Machine-learning estimates for possibly hypothetical materials:

ML-r2SCAN run on Tl3Re/amorphous SiO2 stack (remark: a learned potential made the glass) finished: ideal work of separation with unrelaxed surfaces = 0.15 J/m^2
ML-r2SCAN run on Bi3Ni/amorphous HfSiO4 stack (remark: a learned potential made the glass) finished: ideal work of separation with unrelaxed surfaces = 0.12 J/m^2
ML-r2SCAN run on CrTa on amorphous HfO2 (remark: a learned potential made the glass) finished: ideal work of separation with unrelaxed surfaces = 3.25 J/m^2
ML-r2SCAN run on largely disordered La/amorphous ZrO2 stack (remark: a learned potential made the glass) finished: ideal work of separation with unrelaxed surfaces = 4.24 J/m^2
ML-r2SCAN run on largely disordered Hf3La/amorphous HfO2 stack (remark: a learned potential made the glass) finished: ideal work of separation with unrelaxed surfaces = 3.83 J/m^2
ML-r2SCAN run on Sn3Ga/amorphous HfO2 stack (remark: a learned potential made the glass) finished: ideal work of separation with unrelaxed surfaces = 0.56 J/m^2
ML-r2SCAN run on LaRh on amorphous HfO2 (remark: a learned potential made the glass) finished: ideal work of separation with unrelaxed surfaces = 2.75 J/m^2
ML-r2SCAN run on Sc/amorphous SiO2 stack (remark: a learned potential made the glass) finished: ideal work of separation with unrelaxed surfaces = 4.06 J/m^2
ML-r2SCAN run on crystalline RePd/amorphous HfO2 stack, with 7 interfacial O atoms per nm² (remark: a learned potential made the glass) finished: ideal work of separation with unrelaxed surfaces = 2.14 J/m^2
ML-r2SCAN run on Hf3Ru/amorphous ZrO2 stack, with 7 interfacial O atoms per nm² (remark: a learned potential made the glass) finished: ideal work of separation with unrelaxed surfaces = 3.77 J/m^2
ML-r2SCAN run on Mo3Ag on amorphous Al2O3 (remark: a learned potential made the glass) finished: ideal work of separation with unrelaxed surfaces = 1.13 J/m^2
ML-r2SCAN run on largely disordered CdPt/amorphous HfO2 stack (remark: a learned potential made the glass) finished: ideal work of separation with unrelaxed surfaces = 1.41 J/m^2